These calculated values have been blurred a little, so none is exact

| crystal | symmetry | system | theory | remark | result |
|---|---|---|---|---|---|
| sapphire (alumina) | - | vacancy–chlorine complex (V_Al–Cl_O) | approximate hybrid DFT (HSE06) | Cl_O–v_Al can rearrange into a lower defect; v_Al can rearrange into a lower defect | E_bind (isolated defects minus complex) for Cl_O[+] + V_Al[3-] ⇌ (Cl_O–V_Al)[2-] 2.66 eV |
| 4H-SiC | P63mc | O on C's site next to Sc on Si's site | approximate hybrid DFT (HSE06) | - | E_bind (isolated defects minus complex) for neutral pair from neutral constituents 3.97 eV |
| monoclinic hafnium oxide | - | copper–sulfur complex (Cu_i–S_O) | approximate hybrid DFT (HSE06) | a level of S_O–Cu_i may be missing | E_bind (isolated defects minus complex) for S_O[0] + Cu_i[-] ⇌ (S_O–Cu_i)[-] 0.62 eV |